# Surrogate-model predictions for known or invented materials (not calculations)

[ML-r2SCAN with HSE06's shift] amorphous Al73Hf24Te3 oxide (remark: a learned potential made the glass; this method failed a lab check): estimated Eg (Tauc) = 5.4 eV
[ML-HSE06] Ca3MgO4 (Pmmm): heat of formation = -2.9 eV per atom
[ML-r2SCAN] monoclinic Zn56Mg7PbO64 (111) (#8): surface energy = 1.1 J m-2
[ML-r2SCAN] crystalline W3TiN4 on amorphous SiO2 (remark: a learned potential made the glass; this method failed a lab check): EWF = 4.9 eV
[ML-r2SCAN with HSE06 band edges] K2Ca6Si4O15 (P2/c), Ca on K's site, in the growth that favours it most (remark: further charges may be stable): defect formation energy with EF halfway between the VBM and CBM = -0.2 eV
[ML-r2SCAN+rVV10 with HSE06 band edges] TiN(001)/Si-terminated La2SiO5(010): n-SBH = 1.2 eV
[an ML model of the study of adsorption in HSE06 (starting from r2SCAN's structures)] NdSmAl2O6 (P-1), (112) surface: E_ads of OH (HSE06) = 1.1 eV
[ML-r2SCAN] orthorhombic Ga4Zn4Hf3Pu2 (#67): plasma frequency ωp = 1.9 eV
[ML-HSE06] triclinic Sn4Cd8Ge4AsP15 (#1): estimated Eg = 1.4 eV
[ML-r2SCAN+rVV10] orthorhombic InTlI2 (#38), T/K = 300: isotopically pure κph = 0.5 W/(m K)
[ML-r2SCAN+rVV10] rhombohedral Sb2Se2S (#166): direction-averaged phonon thermal conductivity of the isotopically pure crystal at 300 K from the Boltzmann transport equation with r2SCAN = 1.7 W/(m K)
[ML-r2SCAN] tetragonal Al2ReTa4 (#139): incompressibility = 199 GPa
[ML-r2SCAN+rVV10] Cu(111)/1L WSi2N4 contact: unrelaxed work of separation W_sep = 0.4 J m-2
[ML-r2SCAN] monoclinic CaGeTe2 (#6): estimated Eg = 1.1 eV
[ML-HSE06] monoclinic AlNaCs2F6 (#5): estimated Eg = 9.1 eV
[ML-r2SCAN] hexagonal Al (#194), dilute solid solution of magnesium: ΔH_sol (elemental solute reference) = 0.3 eV